Neural-network predictions for possibly hypothetical materials:

amorphous Si66Sc34 oxynitride with 40% N by an ML model of a learned potential => density 3.0 g/cm³
Ba2PbS4 (Pnma, No. 62) by ML-HSE06 hybrid DFT => electronic permittivity 5.0
NaGe2S5 (C2, No. 5) by ML-r2SCAN and r2SCAN+rVV10 => static dielectric constant 10
Rb3Pt4Te4 (P63/mmc) by ML-r2SCAN meta-GGA => formation energy -0.6 eV per atom